ML-r2SCAN+U+rVV10 predicts that Ti2I3Br3 (P-62m, #189) has a ρ of 4.24 g/cm3.
ML-r2SCAN+U predicts that Co36O37 (Cm, #8) has a ρ of 6.20 g/cm3.